Surrogate-model predictions (not calculations):

## rhombohedral KScSeS (R3m), (11-20) facet
ML-r²SCAN results
surface energy γ: 0.54 J m⁻²

## NiKTeS (C2/c), (001) surface
ML-r²SCAN results
surface energy γ: 0.18 J m⁻²

## rhombohedral Sr24Nb15VO64 (R3m), (11-20) facet
ML-r2SCAN+rVV10 results
surface energy γ: 1.07 J m⁻²

## monoclinic Zr5O2N (C2/c), (10-1) facet
ML-r²SCAN results
surface energy γ: 1.90 J m⁻²

## monoclinic CsTlV2O6 (C2/c), (110) facet
ML-r²SCAN results
surface energy γ: 0.20 J m⁻²

## orthorhombic TaNiO2 (Cmcm), (151) facet
ML-r²SCAN results
surface energy γ: 1.10 J m⁻²

## Hf4SnSi7 (Pm), (001) surface
ML-r²SCAN results
surface energy γ: 1.18 J m⁻²

## Mn2GeO4 (Pnma), (100) surface
ML-r2SCAN+rVV10 results
surface energy γ: 0.96 J m⁻²